These calculated values have been blurred a little, so none is exact.

The approximate r2SCAN (VASP, on a learned potential's structure, coarse mesh) data give the segregation energy per defect for a Σ17(223) grain boundary in Cu with S for its roomy atom, in a 2-fold cell as about -0.7 eV.
The approximate r2SCAN data give the free energy of segregation to grain boundaries for Mo-doped Ti at 550 K as about -0.46 eV.
Going by approximate r2SCAN, the activation energy of diffusion for Vac_Ni-mediated W_Ni diffusion in cubic nickel (Fm-3m, fcc) should be about 3.07 eV.
The predicted binding energy (positive if they attract) (Fermi level at mid-gap) for a complex of aluminum substituting for lanthanum and strontium substituting for lanthanum in A-type lanthanum oxide, using approximate HSE06, is about 0.31 eV.
In the case of a WTeSe/Mo0.5W0.5Se2 heterobilayer (remark: this method failed a lab check: barrier for holes), the hole barrier from the lower sheet into the upper from approximate r2SCAN+rVV10 with HSE06 band edges is 0.00 eV.
If you need the conduction offset (film less substrate) for cubic SrSe (100) covered by rhombohedral IrF3 (10-11), approximate r2SCAN+rVV10 with HSE06 band edges gives -0.56 eV.
The short answer is that the approximate r2SCAN (VASP, on a learned potential's structure, cutoff ev: 450, mesh ang: 32, semicore: True) segregation energy per defect for a Σ3(112) grain boundary in W with P for its tight atom is about -0.82 eV.
For reference, the approximate r2SCAN+rVV10 work of separation for cubic FeSi (110) on cubic Cu2O (110) is about 2.9 J/m².
For a complex of boron substituting for silicon and boron substituting for silicon in zinc-blende Si0.5Ge0.5 (chemically ordered alloy) (remark: B_Si–B_Si(-2) can rearrange into a lower defect; B_Si(-1) can rearrange into a lower defect), the binding energy (positive if they attract) (B_Si(-1) + B_Si(-1) → B_Si–B_Si(-2)) expected from approximate r2SCAN is about -0.50 eV.
If you need the energy relative to the main interface site (as an interstitial, in the interior of Si) for S in place of Ge or Si at the interface of Ge on Si(110) (1.59×10¹⁴ per cm²), approximate r2SCAN gives 0.09 eV.
The hole barrier from the first layer into the second for Al0.0625Ga0.9375Sb/Al0.6875Ga0.3125As0.1875Sb0.8125 on GaSb(001), according to approximate HSE06 + spin-orbit coupling, is about 0.40 eV.
